A fitted model's guesses for possibly hypothetical materials (not simulated directly):

Compound & Space group & Case & Functional & Remark & Result \\
\hline
hexagonal NdGa₂ (0001)/rhombohedral Ga₃PO₇ (112̄0) interface & - & - & ML-r²SCAN+rVV10 with HSE06 band edges & this method failed a lab check; 4f levels left out & ΦBn 0.76 eV \\
Fm-3m Xe(111) on I4/mmm Ca2ZnN2(001) & - & - & ML-r²SCAN+rVV10 with HSE06 band edges & - & valence-band offset (Xe minus Ca₂ZnN₂) -5.47 eV \\
Si₁₄As₁₂Se₇₄ glass & - & - & ML-r²SCAN+D3 & a learned potential made the glass & estimated electronic band gap ignoring tail states 1.85 eV \\
35.1Y₂O₃·37.8HfO₂·27TiO₂ glass & - & - & ML-r²SCAN+rVV10 & a learned potential made the glass & density (d) 6.24 g/cm³ \\
orthorhombic Ti₂FeSi₂ & #71 & - & ML-r²SCAN & - & formation energy from the elements -0.64 eV per atom \\
orthorhombic Sc₄Pt₇Si₂ & #55 & (1 1 1) slab & ML-r²SCAN & - & workfunction 4.06 eV \\
K3Sb & P63/mmc & Ni on Sb's site & ML-HSE & further charges may be stable & (+1/0) defect level above the top of the valence band 0.41 eV \\
Cu (111) on top of CeO₂ (110) & - & - & ML-r²SCAN+rVV10 with HSE06 band edges & - & ΦBn 0.94 eV \\
InAs₀.₄₃₇₅P₀.₅₆₂₅/AlAs₀.₁₈₇₅Sb₀.₈₁₂₅ heterojunction on a (001) InP substrate & - & - & ML-HSE06 + SOC & this method failed a lab check & valence-band offset (InAs₀.₄₃₇₅P₀.₅₆₂₅ minus AlAs₀.₁₈₇₅Sb₀.₈₁₂₅) -0.49 eV \\
Sr4Bi2O & I4/mmm & Sr migration by the interstitial mechanism, charge: 2, path: the easiest & ML-HSE06 on a learned potential's paths & - & activation energy for migration 0.71 eV \\
Au3La on amorphous HfO2 & - & - & ML-r²SCAN & a learned potential made the glass & W_sep (unrelaxed) 2.15 J/m2 \\
Ta2VN3 & P-62m & - & ML-r²SCAN, quasi-harmonic to first order & - & r²SCAN orientation-averaged coefficient of linear thermal expansion at 300 K 4.6 ppm/K \\
tetragonal Li₆FeF₈ & #139 & - & ML-r²SCAN+U & - & estimated energy band gap 3.72 eV \\
tetragonal KLi₂AsSe₄ & #121 & interstitial selenium, under the most favorable growth conditions for the defect & ML-r²SCAN with HSE06 band edges & further charges may be stable & formation energy with the Fermi level at midgap 1.22 eV \\
monoclinic Zr₄Cu₅Ga & #13 & - & ML-r²SCAN & - & plasma energy ħω_p 2.56 eV \\
tetragonal K₃Nb₂Br₉ & #91 & - & ML-r²SCAN+rVV10 & - & electron effective mass 8.1 mₑ \\
monoclinic MgF₃ & #14 & - & ML-r²SCAN+U & - & formation energy from the elements -2.86 eV per atom \\
Ti9Zn2Sb & P4/mmm & - & ML-r²SCAN & - & estimated energy band gap 0.00 eV \\
cubic GaAl₃As₄ & #215 & magnesium at the aluminum position & ML-DD-RSH-CAM & further charges may be stable & (+1/0) defect level above the top of the valence band 0.01 eV \\
amorphous La57B22Pb21 oxide & - & - & ML-r²SCAN+rVV10 & a learned potential made the glass & Young's modulus E 56 GPa \\
MgMoO4 & P2/c & interstitial H & an ML model of the study of a defect (r²SCAN, against HSE06's band edges) & further charges may be stable & defect formation energy E_f (EF at midgap, most favorable chemical potentials) -0.57 eV \\
tetragonal Li₅AgSb₂ & #115 & interstitial antimony & ML-HSE & further charges may be stable & (0/-1) defect level above the top of the valence band 0.29 eV \\
monoclinic Y₂HfMg₃O₆ & #12 & - & ML-r²SCAN & - & estimated energy band gap 0.00 eV \\
kesterite Cu₂ZnGeTe₄ (100) deposited on cubic BaSnO₃ (100) & - & - & ML-r²SCAN+rVV10 with HSE06 band edges & - & valence-band offset (Cu₂ZnGeTe₄ minus BaSnO₃) 2.19 eV \\